Task: estimate the ML-DFT-r2SCAN result for Li2PNbO6 (No. 99) (remark: without LO-TO splitting).
Answer: highest-frequency Γ mode without LO–TO splitting 1100 cm-1

Q: What does ML-DFT-r2SCAN give for ScTi (No. 59) (remark: without LO-TO splitting)?
A: The highest-frequency Γ mode without LO–TO splitting is 226 cm-1.

Task: estimate the ML-r2SCAN+rVV10 result for CeAmPo6 (No. 38) (remark: without LO-TO splitting).
Answer: highest-frequency Γ mode without LO–TO splitting 129 cm-1

Task: estimate the ML-DFT-r2SCAN result for LaBiV2Se8 (No. 82) (remark: without LO-TO splitting).
Answer: highest-frequency Γ mode without LO–TO splitting 343 cm-1

Task: estimate the ML-DFT-r2SCAN result for Y3InSn4F28 (No. 1) (remark: without LO-TO splitting).
Answer: highest-frequency Γ mode without LO–TO splitting 655 cm-1

Q: What does ML-r2SCAN+U give for Mg3NiMnO6 (No. 167) (remark: without LO-TO splitting)?
A: The highest-frequency Γ mode without LO–TO splitting is 686 cm-1.

Task: estimate the ML-DFT-r2SCAN result for LiBSe2S3 (R-3c) (remark: without LO-TO splitting).
Answer: highest-frequency Γ mode without LO–TO splitting 817 cm-1

Q: What does ML-r2SCAN+U give for ZrGaCu2RhO6 (No. 148) (remark: without LO-TO splitting)?
A: The highest-frequency Γ mode without LO–TO splitting is 706 cm-1.

Task: estimate the ML-r2SCAN+U result for Cs2NaMnO4 (P21/m) (remark: without LO-TO splitting).
Answer: highest-frequency Γ mode without LO–TO splitting 817 cm-1

Q: What does ML-DFT-r2SCAN give for BaSn(OH)6 (No. 14) (remark: without LO-TO splitting)?
A: The highest-frequency Γ mode without LO–TO splitting is 3775 cm-1.

Task: estimate the ML-r2SCAN+U result for PrMnO4 (No. 88) (remark: without LO-TO splitting).
Answer: highest-frequency Γ mode without LO–TO splitting 810 cm-1

Q: What does ML-DFT-r2SCAN give for Li2SrSnS4 (No. 121) (remark: without LO-TO splitting)?
A: The highest-frequency Γ mode without LO–TO splitting is 386 cm-1.

Q: What does ML-DFT-r2SCAN give for LaMg2GaO5 (No. 26) (remark: without LO-TO splitting)?
A: The highest-frequency Γ mode without LO–TO splitting is 716 cm-1.

Task: estimate the ML-r2SCAN+rVV10 result for SrCuBiSe3 (No. 11) (remark: without LO-TO splitting).
Answer: highest-frequency Γ mode without LO–TO splitting 179 cm-1

Q: What does ML-DFT-r2SCAN give for Na3GaO3 (No. 12) (remark: without LO-TO splitting)?
A: The highest-frequency Γ mode without LO–TO splitting is 679 cm-1.

Q: What does ML-DFT-r2SCAN give for Rb4Hf4SnO12 (No. 164) (remark: without LO-TO splitting)?
A: The highest-frequency Γ mode without LO–TO splitting is 771 cm-1.

Q: What does ML-DFT-HSE06 give for Li7VO6 (No. 146) (remark: without LO-TO splitting)?
A: The highest-frequency Γ mode without LO–TO splitting is 777 cm-1.

Task: estimate the ML-DFT-r2SCAN result for PdCuSe2 (No. 53) (remark: without LO-TO splitting).
Answer: highest-frequency Γ mode without LO–TO splitting 255 cm-1

Q: What does ML-DFT-r2SCAN give for CsNaCrO4 (No. 107) (remark: without LO-TO splitting)?
A: The highest-frequency Γ mode without LO–TO splitting is 938 cm-1.

Task: estimate the ML-r2SCAN+U result for LaZnTcO6 (No. 149) (remark: without LO-TO splitting).
Answer: highest-frequency Γ mode without LO–TO splitting 767 cm-1

Task: estimate the ML-r2SCAN+rVV10 result for Ag2CdSnSSe3 (No. 8) (remark: without LO-TO splitting).
Answer: highest-frequency Γ mode without LO–TO splitting 308 cm-1

Task: estimate the ML-r2SCAN+rVV10 result for Tl3Ce2ScS6 (No. 12) (remark: without LO-TO splitting).
Answer: highest-frequency Γ mode without LO–TO splitting 296 cm-1

Q: What does ML-DFT-r2SCAN give for GaSbSeS2 (No. 36) (remark: without LO-TO splitting)?
A: The highest-frequency Γ mode without LO–TO splitting is 360 cm-1.

Task: estimate the ML-DFT-HSE06 result for CsTl2NbO4 (No. 31) (remark: without LO-TO splitting).
Answer: highest-frequency Γ mode without LO–TO splitting 872 cm-1

Q: What does ML-DFT-r2SCAN give for Ba5Ag2O8 (No. 139) (remark: without LO-TO splitting)?
A: The highest-frequency Γ mode without LO–TO splitting is 554 cm-1.

Q: What does ML-r2SCAN+U give for ZnNiFe4O8 (No. 216) (remark: without LO-TO splitting)?
A: The highest-frequency Γ mode without LO–TO splitting is 662 cm-1.

Q: What does ML-DFT-r2SCAN give for BaSrNa2Te2F2 (No. 99) (remark: without LO-TO splitting)?
A: The highest-frequency Γ mode without LO–TO splitting is 254 cm-1.

Q: What does ML-DFT-r2SCAN give for Sr2MnF6 (No. 64) (remark: without LO-TO splitting)?
A: The highest-frequency Γ mode without LO–TO splitting is 441 cm-1.

Task: estimate the ML-r2SCAN+rVV10 result for BaAu2SiSe4 (No. 20) (remark: without LO-TO splitting).
Answer: highest-frequency Γ mode without LO–TO splitting 413 cm-1

Q: What does ML-r2SCAN+U give for Rb2CoO3 (No. 64) (remark: without LO-TO splitting)?
A: The highest-frequency Γ mode without LO–TO splitting is 739 cm-1.

Task: estimate the ML-DFT-r2SCAN result for Al4Si3O12 (No. 62) (remark: without LO-TO splitting).
Answer: highest-frequency Γ mode without LO–TO splitting 1182 cm-1

Q: What does ML-DFT-r2SCAN give for InS2 (No. 14) (remark: without LO-TO splitting)?
A: The highest-frequency Γ mode without LO–TO splitting is 435 cm-1.